Estimates from a network trained on simulations for possibly hypothetical materials (not calculations)

| Compound | Space group | System | Theory | Remark | Result |
|---|---|---|---|---|---|
| Pt2AlSi3(011) surface | Pm, no. 6 | - | ML-DFT (r2SCAN) | - | surface energy σ 1.28 J/m2 |
| Zr0.38Hf0.37Al0.25O1.685N0.127 glass | - | - | ML-r²SCAN+rVV10 | a learned potential made the glass | volumetric mass density 6.68 g/cm^3 |
| YFe5C2Se4 | I4/m | - | ML-DFT (r2SCAN) | - | plasma frequency 1.03 eV |
| Ga4GeSb2S | I-42m, no. 121 | point defect Sb_S, Δμ at the growth limit of lowest defect ΔHf | ML-r²SCAN+rVV10 with HSE06 band edges | further charges may be stable | defect formation energy at mid-gap 0.10 eV |
| KNdTe2 | R-3m, no. 166 | for T = 300 K | ML-r²SCAN+rVV10 | - | isotopically pure lattice thermal conductivity 3.01 W/m-K |
| Ho3Au3Sb4 | I-43d, no. 220 | point defect Vac_Ho, Δμ at the growth limit of lowest defect ΔHf | ML-r²SCAN with HSE06 band edges | further charges may be stable | defect formation energy at mid-gap 1.37 eV |
| silver dicyanamide (AgC2N3) | P3121, no. 152 | - | ML-r²SCAN+rVV10 | - | elastic shear modulus 8.1 GPa |
| Sr2Ga3 | Cmcm, no. 63 | - | ML-DFT (r2SCAN) | - | E_form -0.52 eV per atom |
| SrCaHgSb2 | Cmc21, no. 36 | - | ML-hybrid DFT (HSE06) | - | predicted E_gap 0.49 eV |
| GaAs/ZnSTe (Te content 56.25%) heterojunction, pseudomorphic on GaAs(110) | - | - | ML-HSE06 with spin–orbit coupling | this method failed a lab check | conduction band offset of ZnS0.4375Te0.5625 with respect to GaAs 0.44 eV |
| MgPdO3 | R-3, no. 148 | - | ML-r²SCAN and r²SCAN+rVV10 | - | static k value 11.1 |
| TeO2 (100) grown on BaSb2O6 (11-20) | - | - | ML-r²SCAN+rVV10 with HSE06 band edges | - | valence band offset of TeO2 with respect to BaSb2O6 1.43 eV |
| Ir2PdGe | P6/mmm | - | ML-hybrid DFT (HSE06) | - | predicted E_gap 0.00 eV |
| a-Al2O3 with a largely disordered Ta3Be overlayer, with 7 interfacial O atoms per nm² | - | - | ML-DFT (r2SCAN) | a learned potential made the glass; this method failed a lab check | Φm,eff 3.98 eV |
| Ti2Co3In | P4/mmm, no. 123 | - | ML-DFT (r2SCAN) | - | E_form -0.30 eV per atom |
| Sr2ZnN2 (001) deposited on Hf2Si (001), fit 2 | - | - | ML-r²SCAN+rVV10 | this method failed a lab check | interface separation energy 2.31 J/m2 |
| Ge37Sb20Se43 glass | - | - | an ML model of a learned potential | - | volumetric mass density 4.97 g/cm^3 |
| Ir alloyed with Al (T = 450 K) | - | - | ML-DFT (r2SCAN) | - | Gibbs energy of GB segregation -0.27 eV |
| hexagonal NbN (10-10) deposited on TiO2 (101) (I41/amd) | - | - | ML-r²SCAN+rVV10 | this method failed a lab check | interface separation energy 0.73 J/m2 |
| YCuPtS3 | P212121, no. 19 | point defect Pt_Y, Δμ at the growth limit of lowest defect ΔHf | ML-r²SCAN with HSE06 band edges | further charges may be stable | defect formation energy at mid-gap 1.64 eV |
| RuGa2 (010) deposited on CuAu (001) | - | - | ML-r²SCAN+rVV10 | this method failed a lab check | interface separation energy 3.36 J/m2 |
| Zn3BeTe4 | P-43m | Cr on Zn's site | ML-r²SCAN+rVV10 with HSE06 band edges | further charges may be stable | acceptor ionization energy (1-/0) 1.35 eV |
| LiSi2N3(010) surface | Cc, no. 9 | - | ML-DFT (r2SCAN) | - | surface energy σ 2.28 J/m2 |
| P63/mmc Cd(0001) on Fm-3m PbS(100) | - | - | ML-r²SCAN+rVV10 | this method failed a lab check | interface separation energy 0.59 J/m2 |